Estimated by a model fitted to DFT

CuAu(101)/bismuth dioxide (11-1) stack / ML-r2SCAN+rVV10 (remark: this method failed a lab check: work of separation) / work of separation 1.23 J/m2
titanium trialuminide (112)/cobalt disilicide (110) stack / ML-r2SCAN+rVV10 / work of separation 3.32 J/m2
Pm-3m MgAg(100) on R-3m As(0001) / ML-r2SCAN+rVV10 / work of separation 0.9 J/m2
aluminum(100)/SrNbO3(101) stack / ML-r2SCAN+rVV10 / work of separation 1.94 J/m2
palladium diantimonide (100)/V3S(100) stack / ML-r2SCAN+rVV10 / work of separation 2.31 J/m2
LaRh(010)/manganese bismuth (10-10) stack / ML-r2SCAN+rVV10 / work of separation 1.51 J/m2
YPt2(111)/disilicon dinitride oxide (110) stack / ML-r2SCAN+rVV10 (remark: this method failed a lab check: work of separation) / work of separation 3.13 J/m2
F-43m GaP(111)B on Fm-3m Na2O(111) / ML-r2SCAN+rVV10 / work of separation 1.27 J/m2
samarium(0001)/Ta3AlC2(0001) stack / ML-r2SCAN+rVV10 / work of separation 3.55 J/m2
P6/mmm ZrB2(0001) on F-43m BP(110) / ML-r2SCAN+rVV10 (remark: this method failed a lab check: work of separation) / work of separation 3.75 J/m2
P4/mmm FeNi(001) on Fm-3m HfO2(110) / ML-r2SCAN+rVV10 (remark: this method failed a lab check: work of separation) / work of separation 2.1 J/m2
yttrium diboride (10-11)/trinickel silicide (100) stack / ML-r2SCAN+rVV10 / work of separation 4.15 J/m2
Ti2InN(10-10)/PdCoO2(01-12) stack / ML-r2SCAN+rVV10 / work of separation 2.18 J/m2
indium(101)/AuSn(0001) stack / ML-r2SCAN+rVV10 / work of separation 1.91 J/m2
scandium trialuminide (110)/copper gallium diselenide (110) stack / ML-r2SCAN+rVV10 (remark: this method failed a lab check: work of separation) / work of separation 1.74 J/m2
yttrium orthosilicate (001) (X2 oxyorthosilicate type)–indium(101) interface / ML-r2SCAN+rVV10 (remark: this method failed a lab check: a work of adhesion's change between two substrates) / work of separation 0.76 J/m2
C2/m CuAl(11-2) on Fm-3m SnF3(110) / ML-r2SCAN+rVV10 (remark: this method failed a lab check: work of separation) / work of separation 1.98 J/m2
diiron boride (101)/titanium disilicide (010) (Fddd) stack / ML-r2SCAN+rVV10 / work of separation 3.35 J/m2
Zr(0001) on TiO2-ended BaTiO3(001) (cubic perovskite structure) / ML-r2SCAN+rVV10 (remark: this method failed a lab check: a work of adhesion's change between two substrates) / work of separation 3.29 J/m2
I-43m Pd16S7(110) on P4/mmm NbRu(101) / ML-r2SCAN+rVV10 / work of separation 3.98 J/m2
potassium(110)/LaPd3(110) stack / ML-r2SCAN+rVV10 / work of separation 1.31 J/m2
Pm-3m Cu3Au(110) on I41/amd TiO2(112) / ML-r2SCAN+rVV10 (remark: this method failed a lab check: work of separation) / work of separation 0.87 J/m2
titanium disulfide (0001)/scandium oxysulfide (0001) stack / ML-r2SCAN+rVV10 / work of separation 0.52 J/m2
arsenic(0001)/titanium dioxide (101) (I4_1/amd) stack / ML-r2SCAN+rVV10 (remark: this method failed a lab check: work of separation) / work of separation 0.31 J/m2